Crystal	Symmetry	System	Method	Remark	Result
PbGeO₃/CaSn₀.₅Ge₀.₅O₃ heterostructure grown on NaNbO₃(001)	-	-	an ML model of a dielectric-dependent hybrid + spin-orbit coupling	this method failed a lab check	valence band step from the second layer to the first layer 1.43 eV
Cd3Te2Se	Cc	Cd vacancy, in the growth that favours it most	ML-r2SCAN+rVV10 with HSE06 band edges	further charges may be stable	midgap formation energy 1.49 eV